Surrogate-model predictions

When a hexagonal Nb5N6 (0001)/cubic copper (100) junction is calculated with ML-predicted r²SCAN+rVV10, the ideal work of separation (W_sep) is 2.2 J/m2. When a rhombohedral KNdTe2 (10-14)/rhombohedral gallium borate (10-11) junction is calculated with ML-predicted r²SCAN+rVV10, the ideal work of separation (W_sep) is 1.1 J/m2. When a cubic LaPb3 (100)/orthorhombic Pd3Te2 (010) junction is calculated with ML-predicted r²SCAN+rVV10, the ideal work of separation (W_sep) is 1.86 J/m2. We ran ML-predicted r²SCAN+rVV10 on an orthorhombic titanium monosilicide (110)/cubic cesium auride (110) junction (remark: this method failed a lab check: work of separation) and found that its ideal work of separation (W_sep) is 1.06 J/m2.